Neural-network predictions:

## AlSbTe₃ [No. 10], K atom occupying a Te lattice site, at the allowed chemical potentials that minimize its formation energy
ML-r2SCAN+rVV10 with HSE06 band edges results
remark: further charges may be stable
formation energy with Fermi level at valence band top (charge +1): 1.45 eV

## Mg2YSn [R-3m]
ML-DFT (r2SCAN) results
estimated band gap with spin-orbit coupling: 0.00 eV

## FrSO₂Cl [No. 11]
ML-r2SCAN+rVV10 shifted to the HSE06 gap results
Abbe number: 16.1

## NbMgCu2 [Pmmn]
ML-DFT (r2SCAN) results
reflectance (650 nm): 54.2 %

## NaB₃N₂H₁₂ [No. 63]
ML-DFT (r2SCAN) results
density: 1.31 g/cm³

## Ca₂GaSn [No. 11]
ML-DFT (r2SCAN) results
interband ε2 (0.75 eV): 4.45

## Cs₂Pt₃Se₄ [No. 69]
ML-r2SCAN and r2SCAN+rVV10 results
birefringence: 0.523

## VPt₄Si₂ [No. 136]
ML-DFT (r2SCAN) results
lowest plasma frequency: 2.12 eV

## CrFeB₂ [No. 26]
ML-DFT (r2SCAN) results
unscreened plasma energy of free electrons: 3.04 eV

## Y₂Pt₃ZnAl₄ [No. 115]
ML-DFT (r2SCAN) results
interband ε2 (0.75 eV): 50.9

## Ho₂NiSn₆ [No. 65]
ML-DFT (r2SCAN) results
resistivity times mean free path: 20.1 ×10⁻¹⁶ Ω m²

## SrTe₂ [No. 139]
ML-DFT (r2SCAN) results
highest plasma frequency: 5.93 eV

## CaZr3Al4 [P4/mmm]
ML-DFT (r2SCAN) results
absorption of a small sphere in water (700 to 1350 nm): 4.08 μm²/μm³

## HfMgNi [Cmcm]
ML-DFT (r2SCAN) results
remark: probably metallic, and in good metals electrons carry most of the heat
minimum lattice thermal conductivity: 0.722 W/(m K)

## Mg₄Pd₅Sb₄ [No. 160]
ML-DFT (r2SCAN) results
least unscreened plasma energy over polarisations: 4.45 eV

## YPtZn [No. 63]
ML-DFT (r2SCAN) results
permittivity at 633 nm (ε1): -5.9